Surrogate-model predictions

crystal & theory & remark & work of separation [J m-2] \\
\hline
TiO(20-1) (C2/m)/ZrH$_2$(101) (I4/mmm) & surrogate r2SCAN+rVV10 & - & 2.02 \\
PtTe(0001) (R-3m)/Pd$_3$Te$_2$(110) (Cmcm) & surrogate r2SCAN+rVV10 & - & 0.98 \\
CoAl(110) deposited on Ti-terminated Ti$_5$Si$_3$(10−11) & surrogate r2SCAN+rVV10 & this method has passed no lab check, and failed one on pairs that react & 3.53 \\
PdGe(011) (Pnma)/NbB(111) (Cmcm) & surrogate r2SCAN+rVV10 & - & 2.99 \\
ScPtSb(110) (F-43m)/BPO$_4$(100) (I-4) & surrogate r2SCAN+rVV10 & - & 1.03 \\
I4/mcm Ir3Si(101) on Pm-3m LaAlO3(110) & surrogate r2SCAN+rVV10 & this method failed a lab check: work of separation & 1.56 \\
YCo$_5$(0001) (P6/mmm)/Ti$_2$O$_3$(01-12) (R-3c) & surrogate r2SCAN+rVV10 & - & 2.38 \\
NbGe$_2$(0001) (P6$_2$22)/GaSb(111)A (F-43m) & surrogate r2SCAN+rVV10 & this method failed a lab check: work of separation & 1.44 \\
TbZn(100) (Pm-3m)/Ga$_2$AsP(100) (P-4m2) [zincblende (110)] & surrogate r2SCAN+rVV10 & this method failed a lab check: work of separation & 2.35 \\
Cd(0001) (P6$_3$/mmc)/CaH$_2$(001) (Pnma) & surrogate r2SCAN+rVV10 & this method failed a lab check: work of separation & 0.62 \\
Ti$_3$O(0001) (P-31c)/TaS$_2$(0001) (P6$_3$/mmc) & surrogate r2SCAN+rVV10 & - & 3.41 \\
Re(10-11) (P6$_3$/mmc)/TaB$_2$(10-11) (P6/mmm) & surrogate r2SCAN+rVV10 & - & 4.43 \\
Rb$_2$PtC$_2$(10-10) (P-3m1)/HfO$_2$(100) (P4$_2$/nmc) & surrogate r2SCAN+rVV10 & - & 0.54 \\
Fm-3m Rh(111) on Fm-3m LiI(100) & surrogate r2SCAN+rVV10 & this method failed a lab check: work of separation & 0.8 \\
I41/amd YSi2(103) on Ccce AuSn4(001) & surrogate r2SCAN+rVV10 & - & 1.06 \\
TiO(001) (C2/m)/MoO$_2$(100) (P2$_1$/c) & surrogate r2SCAN+rVV10 & - & 2.7 \\